Rough figures, taken from calculations and perturbed at random.

Modelling the As–vacancy pair moving on the Ge sublattice in diamond-cubic Ge (Fd-3m, -2 charge state, unpaired electrons: 1) (remark: At the lowest form or the saddle a carrier is only weakly bound, and spreads over much of the supercell; The program warned of excitonic_instability at the lowest form or on the highest hop, so an electronic state may not be the lowest) with approximate r²SCAN, one finds that the ΔEm for 3D migration is about 0.59 eV.
For F as an interstitial at the interface of AlN on GaN(0001) (2.85×10¹⁴ per cm²), the partitioning energy (bulk AlN minus bulk GaN) at the approximate r²SCAN level of theory is about -0.28 eV.
Using approximate HSE, we find that the binding energy of the complex for neutral pair from neutral constituents (energy released on pairing) for the (Mg_Zn + V_O) complex in wurtzite ZnO (P6_3mc) is -0.08 eV.
The VBO (In0.5Al0.5As − InP) for the In0.5Al0.5As/InP(001) interface, according to approximate HSE, is about 0.15 eV.
The approximate r²SCAN interface segregation energy with respect to a bulk-like site in Si0.5Ge0.5 for interstitial Br at the Si0.5Ge0.5/Si(111) interface (areal density 0.65 × 10¹⁴ cm⁻²) (remark: another sort of site lies lower; the alloy is an ordered stand-in) is about 0.07 eV.
